Machine-learning estimates, not calculations

* ScSb (100)/ScPdSb (100) interface: ML-predicted r2SCAN+rVV10 (remark: this method failed a lab check: work of separation) work of separation W_sep 1.3 J m⁻²
* I4/mcm Mo5Ge3(101) on P42/mnm MoO2(101): ML-predicted r2SCAN+rVV10 work of separation W_sep 2.8 J m⁻²
* Ni3Se2 (10-11)/V5Si3 (100) interface: ML-predicted r2SCAN+rVV10 work of separation W_sep 3 J m⁻²
* InGaSb2 (112) [zincblende (110)]/SrMg2N2 (0001) interface: ML-predicted r2SCAN+rVV10 work of separation W_sep 0.5 J m⁻²
* NiTe2 (0001)/AgScSe2 (0001) interface: ML-predicted r2SCAN+rVV10 (remark: this method failed a lab check: work of separation) work of separation W_sep 0.8 J m⁻²
* Ti2AlC (0001)/TaP (103) interface: ML-predicted r2SCAN+rVV10 work of separation W_sep 4.3 J m⁻²
* Zr9S2 (001)/β-W (100) interface: ML-predicted r2SCAN+rVV10 work of separation W_sep 4.9 J m⁻²
* ScB12 (111)/ZrB12 (111) interface: ML-predicted r2SCAN+rVV10 work of separation W_sep 6.4 J m⁻²
* Ba3In2O6 (001)/AlSb (100) interface: ML-predicted r2SCAN+rVV10 work of separation W_sep 1.6 J m⁻²
* Pd (100)/RuO2 (110) interface: ML-predicted r2SCAN+rVV10 work of separation W_sep 2 J m⁻²
* Al (111)/AgInO2 (01-12) interface: ML-predicted r2SCAN+rVV10 (remark: this method failed a lab check: work of separation) work of separation W_sep 1.7 J m⁻²
* PdCu3 (100)/Zn (0001) interface: ML-predicted r2SCAN+rVV10 work of separation W_sep 2.8 J m⁻²
* AlGaAs2 (100) [zincblende (110)]/LaOS (111) interface: ML-predicted r2SCAN+rVV10 work of separation W_sep 0.5 J m⁻²
* KF (100)/Rb2Se3 (010) interface: ML-predicted r2SCAN+rVV10 work of separation W_sep 0.3 J m⁻²
* Pnnm NiSb2(101) on I4/mmm Sr3Ti2O7(001): ML-predicted r2SCAN+rVV10 (remark: this method failed a lab check: work of separation) work of separation W_sep 0.5 J m⁻²
* CaCrO4 (100)/KHoS2 (10-14) interface: ML-predicted r2SCAN+rVV10 work of separation W_sep 0.5 J m⁻²
* Pnma NdRhO3(001) on Pnma Sb2Se3(100): ML-predicted r2SCAN+rVV10 work of separation W_sep 0.9 J m⁻²
* Ni2B (110)/LaPb3 (100) interface: ML-predicted r2SCAN+rVV10 work of separation W_sep 3 J m⁻²
* KErS2 (0001)/RbHoS2 (0001) interface: ML-predicted r2SCAN+rVV10 work of separation W_sep 1.3 J m⁻²
* SrPd2 (111)/Rh2P (110) interface: ML-predicted r2SCAN+rVV10 work of separation W_sep 2.2 J m⁻²
* YF3 (010)/CaF2 (110) interface: ML-predicted r2SCAN+rVV10 work of separation W_sep 0.5 J m⁻²
* Hf2Ge (101)/CaCl2 (100) interface: ML-predicted r2SCAN+rVV10 (remark: this method failed a lab check: work of separation) work of separation W_sep 0.7 J m⁻²
* I4/mcm Pt3Ge(211) on P63/mmc Tc(0001): ML-predicted r2SCAN+rVV10 work of separation W_sep 4.4 J m⁻²
* P63/mmc Nb2GaC(0001) on F-43m GaAs(111)B: ML-predicted r2SCAN+rVV10 (remark: this method failed a lab check: work of separation) work of separation W_sep 3.7 J m⁻²
* Li (110)/Zr5Te4 (110) interface: ML-predicted r2SCAN+rVV10 work of separation W_sep 1.1 J m⁻²
* Pt(111) on PbO(001) (litharge structure): ML-predicted r2SCAN+rVV10 (remark: this method failed a lab check: a work of adhesion's change between two substrates) work of separation W_sep 1.2 J m⁻²
* Co2MnGe (110)/tetragonal PbTiO3 (210) interface: ML-predicted r2SCAN+rVV10 (remark: this method failed a lab check: work of separation) work of separation W_sep 1.7 J m⁻²
* Si (100)/Cs2PtC2 (10-10) interface: ML-predicted r2SCAN+rVV10 work of separation W_sep 0.6 J m⁻²
* R-3m RbDyO2(10-14) on Fm-3m CeO2(111): ML-predicted r2SCAN+rVV10 work of separation W_sep 1 J m⁻²
* TiSi2 (010) (Cmcm)/Gd3NbO7 (010) interface: ML-predicted r2SCAN+rVV10 (remark: this method failed a lab check: work of separation) work of separation W_sep 0.9 J m⁻²
* Au (001) in contact with Sr-terminated SrHfO3 (010): ML-predicted r2SCAN+rVV10 (remark: this method failed a lab check: a work of adhesion's change between two substrates) work of separation W_sep 0.9 J m⁻²
* Ni3S2 (10-11)/TmTl (110) interface: ML-predicted r2SCAN+rVV10 work of separation W_sep 2.1 J m⁻²